Surrogate-model predictions

P63/mmc WSe2(0001) on R3m BaTiO3(11-20) was studied in ML-predicted r2SCAN+rVV10, where its separation work equals 0.34 J m⁻².

Within ML-predicted r2SCAN+rVV10, R-3 ZnPtF6(01-12) on P2/c InTaO4(110) is found to have a separation work of 0.72 J m⁻².

rhombohedral KTbS2(10-14) with a hexagonal NbN(10-10) overlayer was studied in ML-predicted r2SCAN+rVV10 (remark: this method failed a lab check: work of separation), where its separation work equals 0.69 J m⁻².

cubic SrMg(110) with a cubic V3Sb(110) overlayer was studied in ML-predicted r2SCAN+rVV10, where its separation work equals 2.17 J m⁻².

Within ML-predicted r2SCAN+rVV10, trigonal Ti3O(0001) with a hexagonal Zr(0001) overlayer is found to have a separation work of 3.89 J m⁻².

monoclinic Ba2ZnO3(001) with a hexagonal NbN(10-12) overlayer was studied in ML-predicted r2SCAN+rVV10 (remark: this method failed a lab check: work of separation), where its separation work equals 2.38 J m⁻².

Within ML-predicted r2SCAN+rVV10, tetragonal W2B(211) with a cubic VN(100) overlayer is found to have a separation work of 2.87 J m⁻².

Within ML-predicted r2SCAN+rVV10, the Os(0001)–MgSiN2(100) interface (remark: this method failed its lab check) is found to have an ideal work of separation (W_sep) of 2.57 J m⁻².

rhombohedral MgPdF6(01-12) with a cubic K2Se(111) overlayer was studied in ML-predicted r2SCAN+rVV10, where its separation work equals 1.02 J m⁻².

Within ML-predicted r2SCAN+rVV10, cubic NdCd(110) with an orthorhombic NiGe(001) overlayer is found to have a separation work of 2.42 J m⁻².

Within ML-predicted r2SCAN+rVV10, hexagonal MoP(0001) with a cubic Ti3AlC(100) overlayer is found to have a separation work of 5.1 J m⁻².

Within ML-predicted r2SCAN+rVV10, P-6m2 WC(10-10) on Im-3m Ir3Ge7(100) is found to have a separation work of 3.02 J m⁻².